ML estimates for materials that may not exist

[ML-r2SCAN] TiCrFe [Amm2] (remark: without LO-TO splitting): highest Γ-point phonon frequency = 386 1/cm
[ML-r2SCAN] ZnGeAsP [Cc] (remark: without LO-TO splitting): highest Γ-point phonon frequency = 373 1/cm
[ML-r2SCAN] EuIr₄Sn₂Ge₄ [Cm] (remark: without LO-TO splitting): highest Γ-point phonon frequency = 267 1/cm
[ML-r2SCAN] Y2Hf3Al2Co3C4 [Fd-3m] (remark: without LO-TO splitting): highest Γ-point phonon frequency = 687 1/cm
[ML-r2SCAN] TiMnCoGe [F4̄3m] (remark: without LO-TO splitting): highest Γ-point phonon frequency = 295 1/cm
[ML-r2SCAN+rVV10] Y₂TeSe₂ [Immm] (remark: without LO-TO splitting): highest Γ-point phonon frequency = 208 1/cm
[ML-r2SCAN] Ag2PuO4 [P2/m] (remark: without LO-TO splitting): highest Γ-point phonon frequency = 650 1/cm
[ML-r2SCAN+rVV10] SrV₂SOF₁₄ [Amm2] (remark: without LO-TO splitting): highest Γ-point phonon frequency = 1181 1/cm
[ML-r2SCAN] BiO(AsO₄) [C2/c] (remark: without LO-TO splitting): highest Γ-point phonon frequency = 911 1/cm
[ML-r2SCAN] Cd2AlTaO6 [R-3] (remark: without LO-TO splitting): highest Γ-point phonon frequency = 823 1/cm
[ML-r2SCAN+rVV10] hexagonal antiperovskite Ba₃BiN (remark: without LO-TO splitting): highest Γ-point phonon frequency = 448 1/cm
[ML-r2SCAN] Cs₂BiInS₄ [R3̄m] (remark: without LO-TO splitting): highest Γ-point phonon frequency = 279 1/cm
[ML-r2SCAN+rVV10] BiLaO3 [R-3] (remark: without LO-TO splitting): highest Γ-point phonon frequency = 564 1/cm
[ML-r2SCAN] K₂Sm₂O₃F₂ [P1̄] (remark: without LO-TO splitting): highest Γ-point phonon frequency = 554 1/cm
[ML-r2SCAN+U] Mn₄B₂Te₆O₂₅ [P3̄] (remark: without LO-TO splitting): highest Γ-point phonon frequency = 1041 1/cm
[ML-r2SCAN] AgSc₅S₈ [P4̄2m] (remark: without LO-TO splitting): highest Γ-point phonon frequency = 367 1/cm
[ML-r2SCAN+rVV10] K₂Mg₄PoPtSe₅ [P2₁] (remark: without LO-TO splitting): highest Γ-point phonon frequency = 338 1/cm
[ML-r2SCAN0] Ba₂WRe₂O₁₂ [P1̄] (remark: without LO-TO splitting): highest Γ-point phonon frequency = 1041 1/cm
[ML-r2SCAN] K₃Mg₄AgSb₄ [P2₁/m] (remark: without LO-TO splitting): highest Γ-point phonon frequency = 279 1/cm
[ML-r2SCAN] Ba₂GaTaO₆ [Fm3̄m] (remark: without LO-TO splitting): highest Γ-point phonon frequency = 796 1/cm
[ML-r2SCAN] IrGe₂ [P6₂22] (remark: without LO-TO splitting): highest Γ-point phonon frequency = 240 1/cm
[ML-r2SCAN+rVV10] CdAs4Sb4Se [R3m] (remark: without LO-TO splitting): highest Γ-point phonon frequency = 217 1/cm
[ML-r2SCAN] CsTb₂NiTe₄ [Cmcm] (remark: without LO-TO splitting): highest Γ-point phonon frequency = 191 1/cm
[ML-r2SCAN] BaNd₂Mg₆Bi₂Rh₂ [I4/mmm] (remark: without LO-TO splitting): highest Γ-point phonon frequency = 295 1/cm